Machine-learning estimates, not calculations

ML-r2SCAN run on 4H-SiC, Ca interstitial carrying total charge +2 finished: hopping barrier for long-range diffusion = 2.22 eV
ML-r2SCAN run on HfO2, N(i)^+3, polar orthorhombic finished: migration barrier = 0.93 eV
estimated r2SCAN run on InGaZnO4 (space group P2/m), interstitial Co diffusion, ordered crystalline, charge +1 finished: energy barrier for diffusion (excluding formation) = 0.54 eV
estimated HSE06 run on monoclinic ZrO2 (space group P21/c), In replacing a Zr atom paired with a F interstitial (remark: shallow levels aren't counted) finished: 0/-2 ionization level above the VBM = 1.69 eV
surrogate HSE06 run on β-Ga2O3, first-neighbour pair formed by P at a site normally held by O and a single Al atom replacing Ga finished: E_B (neutral) = -0.23 eV
ML-HSE06 run on Hf0.5Zr0.5O2 in hafnia's polar orthorhombic form, with Hf and Zr in alternate (001) planes, Ge substituting for Hf paired with substitutional Mg on the Hf sublattice finished: binding energy (positive if they attract) (Ge_Hf(0) + Mg_Hf(0) → Ge_Hf–Mg_Hf(0)) = 0.94 eV
ML-estimated HSE06 run on β-Si3N4, nearest-neighbor pair of a V_N vacancy and substitutional scandium on the silicon sublattice finished: stabilization energy of the pair in Sc_Si(-1) + v_N(-1) → Sc_Si–v_N(-2) = 0.79 eV
ML-HSE06 run on wurtzite ZnO, extra Li atom between lattice sites in the first coordination shell of an interstitial H atom finished: binding energy of the neutral pair = -0.32 eV
ML-estimated HSE06 run on alpha-quartz SiO2 (space group P3221), F substituting for O next to an extra, interstitial C atom finished: binding energy with pair and constituents neutral = 3.51 eV
ML-HSE06 run on wurtzite AlN, nearest-neighbour pair of Cl occupying one N site and S substituting for N (remark: shallow levels aren't counted) finished: transition level below conduction band (+3/+2) = 1.4 eV
ML-HSE06 run on diamond cubic Si (space group Fd-3m), La_Si substitution next to a N interstitial (remark: shallow levels aren't counted) finished: +2/+1 charge-state transition energy above the VBM = 0.23 eV
surrogate r2SCAN run on Al2O3, -5 state of Li on Al moving with a neighbouring V_Al, θ-phase finished: migration barrier = 2.21 eV
estimated HSE06 run on 2H-MoS2, C on the S site next to a Sn atom occupying a Mo site finished: binding energy (attraction positive) for C_S(0) + Sn_Mo(0) → C_S–Sn_Mo(0) = 0.6 eV
ML-estimated HSE06 run on Ge (space group Fd-3m), O_int carrying total charge -2, diamond-cubic finished: migration enthalpy = 1.33 eV
surrogate HSE06 run on c-In2O3, single C atom replacing O next to one Be atom in place of a host In atom (remark: shallow levels aren't counted) finished: ε(+5/+3) referenced to the valence band edge = 1.94 eV
ML-HSE06 run on rhombohedral LaAlO3, 1NN complex of substitutional C on the Al site with a vacancy left by a missing La atom finished: equilibrium binding energy at the valence band's top = 0.69 eV